Estimated by a model fitted to DFT

{"compound": "tetragonal Nb₄N₅ (100) on anti-Ruddlesden-Popper Ca₄P₂O (001)", "method": "ML-r2SCAN+rVV10", "remark": "this method failed a lab check: work of separation", "work of separation [J/m²]": 1.34}
{"compound": "Fm-3m Rb2TeCl6(110) on I-42d CuAlS2(110)", "method": "ML-r2SCAN+rVV10", "work of separation [J/m²]": 0.44}